Approximate values from a learned model for real and hypothetical materials (not first-principles results)

With ML-r²SCAN+rVV10, we obtain for a-Ca$_{18}$Pb$_{15.5}$Nb$_{9.4}$O$_{57.1}$ (remark: a learned potential made the glass) a Young's modulus of 49.6 GPa. Calculations on a Fm$\bar{3}$m Co$_{2}$FeAl (100) contact to I4$_{1}$22 CdAs$_{2}$ (110) with ML-r²SCAN+rVV10 with HSE06 band edges (remark: this method failed a lab check) yield an electron barrier of 0.12 eV. With ML-r²SCAN, we obtain for Zr$_{2}$Ir$_{2}$P [C2/c] a shear modulus of 71 GPa. Calculations on the TaN (100)/ML MoSi$_{2}$N$_{4}$ junction with ML-r²SCAN+rVV10 with HSE06 band edges (remark: this method failed a lab check) yield an electron barrier of -0.15 eV.